Estimated by a model fitted to DFT

surrogate r2SCAN gives the Ni_Mg-V_Mg pair in charge state 0 in MgO (rock-salt) a migration barrier of 2.5 eV.
surrogate r2SCAN predicts that interstitial Co diffusion in Al2O3 (R-3c) (corundum, charge 0) has a migration energy of 1.7 eV.